Please note that all values here are machine-learned estimates of the indicated method's results, not actual calculations or measurements. Some random noise has been added.

Modelling the Mo (bcc)/Si(111) interface with the Co interstitial (remark: an idealized interface) with ML-estimated r2SCAN, one finds that the dopant segregation energy (best interface site relative to the semiconductor interior, negative if the interface is preferred) is -2.3 eV.
For the solute segregation energy (energy with the dopant at its preferred interface site less that with it in the semiconductor) for the Mo interstitial at the boundary between Si(001) and a film of LaZn4 (remark: an idealized interface), the ML-estimated r2SCAN value is -2.4 eV.
At the ML-estimated r2SCAN level, the dopant segregation energy (best interface site relative to the semiconductor interior, negative if the interface is preferred) for an interstitial Nb atom at the interface of Si(110) with an overlayer of Ga (remark: an idealized interface) is -2.9 eV.
Our ML-estimated r2SCAN estimate of the minimum segregation energy (interface minus semiconductor interior, at the most favourable site) for W at an interstitial site at the buried interface of ScRh-covered Si(001) (remark: an idealized interface) is -1.83 eV.
For reference, the ML-estimated r2SCAN interface segregation energy for one B atom in place of a host Ge atom at the interface that Ge(001) forms with LaSi2 (remark: an idealized interface) is -0.6 eV.
What does ML-estimated r2SCAN give for the segregation energy per atom (most stable interface position minus a position inside the semiconductor) of an interface between Nb3In (relaxed from COD 1538629) and Si(111) containing the N-on-Si substitution (remark: an idealized interface)? -2.8 eV.
ML-estimated r2SCAN puts the interface segregation energy (referenced to the dopant inside the semiconductor, negative if the best interface site attracts it) for one Mn atom in an interstitial position placed at the NbAu2-on-Si(001) interface (remark: an idealized interface) at -1.84 eV.
With ML-estimated r2SCAN, the segregation energy (energy change on moving the dopant from inside the semiconductor to its most stable interface site) for the Sc interstitial at the Si(001) face beneath a layer of CaGe (CrB type) (remark: an idealized interface) is about -0.8 eV.
According to ML-estimated r2SCAN, the interface segregation energy for the H_i defect at the junction of Zr and Ge(001) (remark: an idealized interface) equals about -1.13 eV.
Note on N at a site normally held by Ge located at the Ge(111)/Gd3Si5 (AlB2 type with ordered vacancies) boundary (remark: an idealized interface): segregation energy (negative when the best interface site is more stable than a site inside the semiconductor) with ML-estimated r2SCAN is -1.81 eV.
For an extra B atom between lattice sites at the buried interface of VGe2-covered Si(111) (remark: an idealized interface), the interface segregation energy (referenced to the dopant inside the semiconductor, negative if the best interface site attracts it) expected from ML-estimated r2SCAN is -3.8 eV.
Density functional theory with ML-estimated r2SCAN puts the solute segregation energy (energy with the dopant at its preferred interface site less that with it in the semiconductor) for an extra Cr atom between lattice sites placed at the Co (hcp)-on-Ge(110) interface (remark: an idealized interface) at about -3.7 eV.
